Estimates for ideal, clean interfaces

Calculations on Pmn21 WTe2(001) on Fm-3m PbTe(100) with estimated r2SCAN+rVV10 (remark: this method failed a lab check: work of separation) yield a work of separation of 0.29 J/m².
Calculations on a Ti₅Se₄(110)/Co₂MnSi(111) stack with estimated r2SCAN+rVV10 yield a work of separation of 2.33 J/m².
Calculations on a Cu₂HgSiTe₄(110)/trigonal GeO₂(01-11) stack with estimated r2SCAN+rVV10 yield a work of separation of 1.22 J/m².
Calculations on an Er(10-11)/PrMg₂(110) stack with estimated r2SCAN+rVV10 yield a work of separation of 2.1 J/m².
Calculations on a cubic SrZrO₃(100)/CaCl₂(100) stack with estimated r2SCAN+rVV10 yield a work of separation of 0.8 J/m².
Calculations on an Au(110)/Tc(0001) stack with estimated r2SCAN+rVV10 yield a work of separation of 3.23 J/m².
Calculations on an Ir₄Si₅(001)/WSi₂(001) stack with estimated r2SCAN+rVV10 yield a work of separation of 3.44 J/m².
With estimated r2SCAN+rVV10, we obtain for Ce(111)/anti-anatase-type Mo₂N(100) (remark: this method has passed no lab check, and failed one on pairs that react) a work of separation of 3.21 J/m².
Calculations on a RuB₂(110)/BaWO₄(001) stack with estimated r2SCAN+rVV10 (remark: this method failed a lab check: work of separation) yield a work of separation of 0.84 J/m².
Calculations on a CoPt(001)/LaCuOS(101) stack with estimated r2SCAN+rVV10 (remark: this method failed a lab check: work of separation) yield a work of separation of 2.27 J/m².
Calculations on a Cr(110)/LaGa₂(10-12) stack with estimated r2SCAN+rVV10 yield a work of separation of 2.73 J/m².
With estimated r2SCAN+rVV10, we obtain for a ZrPtGe(100)/Cr₅B₃(112) stack a work of separation of 4.23 J/m².